Estimates, from a fitted model

For each compound: ML-estimated compression modulus [GPa]; ML-estimated formation energy [eV/atom]
HfC0.873N0.097 (Fm-3m) is 246, -1.18
Na0.97Ag0.03MgF3 is 74, -3.50
TiBi₂ is 77, -0.27
NaAlCuF₆ is 60, -3.05
Ba2O is 15.9, -1.90
K2SiSe5 is 17.2, -0.87
TmBaOSe is 68, -2.74
Dy2Zr2O7 is 169, -3.83
neodymium pyrogermanate (Nd₂Ge₂O₇) is 133, -2.90
Mn₄Ge₃ is 100, -0.17
TeBr₆ is 8.5, -0.33
MgMnAs is 60, -0.52
NiCoGa is 174, -0.29
Mn₃In₂O₆ is 155, -1.97
Ca₀.₈₉La₀.₁₁FeAs₂ (P2₁) is 70, -0.72
Se6C is 13.7, 0.19
Zn₅P₄H₂₂O₂₆ is 43.2, -1.56
bismuth selenochloride (BiSeCl) is 30.0, -0.67
VMnCuSi (Fm3̄m) is 170, -0.28
ordered Sr₀.₅Ca₂.₅CoS₄ is 62, -1.92
CrFeO4 is 70, -1.72
Sr2Ag3EuO7 is 106, -1.75
P₄H₄BrNO₆ is 18.3, -1.37
ZnCo2H4N4 is 59, -0.13